Values estimated by a neural network for materials that may not exist (not simulated directly)

[ML-r2SCAN+rVV10 with HSE06 band edges] TaN(100)/1L WSSe (S side down) contact (remark: this method failed a lab check): electron barrier = 0.42 eV
[ML-DFT-r2SCAN] V deposited on a-HfSiO₄ (remark: a learned potential made the glass): unrelaxed work of separation = 2.49 J/m²
[ML-DFT-r2SCAN] Ba2SrNi2HgO6 (P4/mmm), at 300 K: isotopically pure lattice thermal conductivity = 3.3 W/(m K)
[ML-DFT-r2SCAN] TiHf₅O₁₂ (Cmmm, #65): electronic permittivity by r2SCAN = 4.84
[ML-DFT-r2SCAN] RaSiN₂ (Cmce, #64): hole mass = 1.24 m_e
[ML-r2SCAN+rVV10] rock salt-type NbC(001) with a La(111) overlayer (remark: this method failed a lab check): work of separation = 2.40 J/m²
[ML-DFT-r2SCAN] a-Al₂O₃-La₂O₃-SiO₂ (40.4 mol% La₂O₃ and 16.5 mol% SiO₂, balance Al₂O₃) (remark: a learned potential made the glass): static dielectric constant = 15.3
[ML-DFT-r2SCAN] amorphous Si60La33Al7 oxide (remark: a learned potential made the glass): formation energy = -3.22 eV/atom
[an ML model of a dielectric-dependent hybrid + SOC] CaTiO₃/BaTiO₃ heterojunction, strained to LSAT (001) (remark: this method failed a lab check): electron barrier from the first layer into the second = -0.38 eV
[ML-DFT-r2SCAN] HfVFe (Cmcm), (100) surface: surface energy = 2.51 J/m²
[ML-DFT-r2SCAN] BaCu₂GeSe₄ (P3₁21, #152): electronic permittivity = 8.6
[ML-DFT-PBEsol] (010) Nb₃CSe₃ surface (P2₁/m, #11): work function = 4.76 eV
[ML-DFT-r2SCAN] K₄Rb₄SnO₆ (P6₃cm, #185): mean lattice thermal conductivity with one isotope of each element at 300 K by the Boltzmann equation in r2SCAN = 0.92 W/(m K)
[ML-r2SCAN+rVV10 with HSE06 band edges] cubic BP(110) grown on tetragonal SnO₂(101): valence offset (film less substrate) = 2.51 eV
[ML-DFT-r2SCAN] NbVC (P3m1, #156): plasma frequency = 2.80 eV
[ML-r2SCAN+U+rVV10] KMgUCl₆ (P3̄1c, #163): hole mass = 48 m_e
[ML-r2SCAN+U] La₂MnRhO₆ (C2/m, #12) (remark: without LO-TO splitting): highest zone-center phonon frequency = 625 cm⁻¹
[an ML model of a dielectric-dependent hybrid + SOC] BaZr0.75Sn0.25O3/PbSnO3 on SrHfO3(001) (remark: this method failed a lab check): hole barrier from the first layer into the second = -0.93 eV
[ML-HSE06 + SOC] Cd₀.₅Zn₀.₅Te/Zn₀.₅Cd₀.₃₁₂₅Mg₀.₁₈₇₅Te heterojunction, strained to GaSb (001) (remark: this method failed a lab check): hole barrier from the first layer into the second = 0.15 eV
[ML-r2SCAN+rVV10] LiTlS (P4/nmm, #129), temperature: 300: mean lattice thermal conductivity with one isotope of each element at 300 K by the Boltzmann equation in r2SCAN = 1.05 W/(m K)
[ML-DFT (LDA)] InOs (Pm-3m), (210) surface: work function = 4.60 eV
[ML-DFT-HSE06] LaTa₂Zn₂Br₂O₇ (P2₁, #4): estimated band gap = 1.20 eV
[ML-r2SCAN+rVV10] W(100) [Im3̄m]/hexagonal NdGa₂(0001) junction (remark: this method failed a lab check): work of separation = 4.16 J/m²
[ML-r2SCAN+D3] a-Ge₂₀S₆₁Sb₁₉ (remark: a learned potential made the glass): formation energy = -0.24 eV/atom
[ML-DFT-r2SCAN] (101̄0) La₃Mg₂Cu₃ surface (P6₃/mcm, #193): work function = 2.81 eV
[ML-DFT-r2SCAN] LiZnTiVN4 (Pc), (010) surface: ionization potential = 4.76 eV
[ML-r2SCAN with HSE06 band edges] Nd₇VO₄Se₈ (Pbam, #55), H interstitial defect (remark: further charges may be stable; 4f levels left out): transition level above valence band (+1/0) = 1.34 eV
[ML-DFT-r2SCAN] La₂ReFe₃ (P6₃/mmc, #194): shear modulus = 23.6 GPa
[ML-r2SCAN+rVV10 with HSE06 band edges] P63/mmc Cd(0001) on P-3m1 CaZn2As2(0001), fit 2 (remark: this method failed a lab check): electron barrier = 0.91 eV
[ML-r2SCAN+rVV10 with HSE06 band edges] Ag(111)/1L GaS contact (remark: this method failed a lab check): electron barrier = 0.46 eV
[an ML model of a dielectric-dependent hybrid + SOC] Pb₀.₅Sr₀.₅TiO₃/KNb₀.₅Ta₀.₅O₃ heterojunction, strained to SrTiO₃ (001) (remark: this method failed a lab check): hole barrier from the first layer into the second = 1.23 eV
[ML-DFT-r2SCAN] Cs₂ZrSb₂ (Ibam, #72), temperature: 300: mean lattice thermal conductivity with one isotope of each element at 300 K by the Boltzmann equation in r2SCAN = 0.65 W/(m K)